{"formula": "TlAlP2", "sg": "P-4m2", "case": "(103) surface", "xc": "ML-BEEF-vdW, on RPBE's structures", "energy of adsorption Ead of hydrogen at the BEEF-vdW level [eV]": -0.01}
{"formula": "In0.25Ga0.75As/In0.4375Al0.5Ga0.0625As0.75P0.25 on AlAs0.25P0.75(110)", "xc": "ML-HSE06 with spin–orbit coupling", "remark": "this method failed a lab check", "valence-band offset (first layer minus the second layer) [eV]": 0.36}
{"formula": "Cs2Na3RhO4", "sg": "Cc", "xc": "ML-r²SCAN", "effective mass of electrons [m_0]": 22.9}
{"formula": "Y6Mg4ScMn2Ni2", "sg": "Pmn21", "xc": "ML-r²SCAN", "Drude plasma frequency [eV]": 1.83}